compound, space group, functional, result
Sc8CP3Ge4, R-3m, ML-r²SCAN, reflectivity at 450 nm 42.0 %
U2Ta3Nb3N6 (uranium tantalum niobium nitride), P4mm, ML-r²SCAN, predicted band gap in the presence of spin-orbit coupling 0.00 eV
Rb14Fe4Cu8O13 (rubidium iron copper oxide), R-3m, ML-HSE, reflectance R (hν < Eg) 0.086
Fe2MgGeO6, R3, ML-r²SCAN+U, splitting between the top valence band and the next same-spin band 0.016 eV